1. Be<sub>3</sub>ReO<sub>3</sub>Sb<sub>2</sub>H (space group Pm, monoclinic): ML-r2SCAN+rVV10 bulk modulus B 90 GPa
2. K2Ti6N9 (space group P-31m): ML-DFT (r2SCAN) shear modulus of elasticity 65 GPa
3. Si<sub>0.82</sub>O<sub>0.08</sub>H<sub>0.1</sub> glass (2.380 g/cm3): ML-DFT (r2SCAN) (remark: a learned potential made the glass) dielectric constant κ (static) 15.2
4. As<sub>0.31</sub>Sb<sub>0.11</sub>Se<sub>0.58</sub> glass: ML-r2SCAN+D3 (remark: a learned potential made the glass) E<sub>form</sub> -0.06 eV per atom
5. ordered PbZr<sub>0.4</sub>Ti<sub>0.6</sub>O<sub>3</sub> (space group Cmm2, orthorhombic): ML-hybrid DFT (HSE06) high-frequency dielectric constant 5.55
6. Ba3Co3Te13Ir3Se2 (space group P4mm): ML-hybrid DFT (HSE06) estimated VBM–CBM gap 0.00 eV
7. Yb<sub>3</sub>Ag<sub>9</sub>PdF<sub>20</sub> (space group I4<sub>1</sub>/a, tetragonal): ML-r2SCAN and HSE06 high-frequency dielectric constant 3.00
8. amorphous As32S68: ML-r2SCAN+rVV10 (remark: a learned potential made the glass) material density 2.86 g/cc
9. K<sub>2</sub>PdBrF<sub>3</sub>(102) surface (space group Amm2, orthorhombic), from the bulk band edges: ML-hybrid DFT (HSE06) VBM depth below vacuum 6.45 eV
10. MgZn<sub>2</sub>Se<sub>2</sub>S (space group Cmc2<sub>1</sub>, orthorhombic), for T = 300 K: ML-r2SCAN+rVV10 phonon thermal conductivity of the isotopically pure crystal 11.5 W/mK
11. P<sub>0.32</sub>Se<sub>0.57</sub>S<sub>0.11</sub> glass: ML-r2SCAN+rVV10 (remark: a learned potential made the glass) E<sub>form</sub> 0.00 eV per atom
12. KAg<sub>2</sub>VO<sub>4</sub>(100) surface (space group C2/c, monoclinic): ML-DFT (r2SCAN) E<sub>surf</sub> 0.40 J m-2
13. PdCd (space group P6<sub>3</sub>/mmc, hexagonal): ML-r2SCAN, quasi-harmonic to first order direction-averaged linear expansion coefficient α<sub>L</sub>(300 K) computed with the r2SCAN functional 15.7 ppm/K
14. Sr<sub>2</sub>BiSbPb<sub>2</sub>I<sub>8</sub> (space group P-1, triclinic), temperature: 300: ML-r2SCAN+rVV10 κ<sub>L</sub> (avg., isotopically pure, 300 K, r2SCAN-BTE) 0.41 W/mK
15. CaSc<sub>7</sub>Al<sub>3</sub>Fe<sub>16</sub>(01-11) surface (space group P321, trigonal): ML-DFT (r2SCAN) E<sub>surf</sub> 1.85 J m-2
16. Sb<sub>0.29</sub>Te<sub>0.71</sub> glass: an ML model of a learned potential mass density ρ<sub>m</sub> 6.09 g/cc
17. HfSnO<sub>4</sub> (space group P-1, triclinic), point defect Sn<sub>i</sub>: ML-hybrid DFT (HSE06) (remark: further charges may be stable) trap level E<sub>t</sub> − E<sub>v</sub> (+/0) 3.84 eV
18. CaAg<sub>2</sub>GeSe<sub>4</sub> (space group I-42m, tetragonal): ML-DFT (r2SCAN) conduction-band effective mass 0.187 m_0
19. LiAg<sub>23</sub>PdSb<sub>7</sub>O<sub>32</sub> (space group C2, monoclinic): ML-hybrid DFT (HSE06) estimated VBM–CBM gap 0.39 eV
20. SmRhBi (space group Pnma): ML-DFT (r2SCAN) bulk modulus B 102 GPa
21. orthorhombic thorium disulfide (100)/tetragonal tin monoxide (001) junction: ML-r2SCAN+rVV10 (remark: this method failed a lab check) work of separation W<sub>sep</sub> 0.31 J m-2
22. amorphous Al44Si39La17 oxide: ML-r2SCAN with HSE06's shift (remark: a learned potential made the glass; this method failed a lab check) estimated Tauc optical gap 6.54 eV
23. Ti<sub>2</sub>GaB<sub>2</sub>(010) surface (space group Cmmm, orthorhombic): ML-DFT (r2SCAN) WF 4.30 eV
24. Pd<sub>2</sub>B/AlGaN<sub>2</sub> (000-1) contact: ML-DFT (r2SCAN) interfacial energy 1.67 J m-2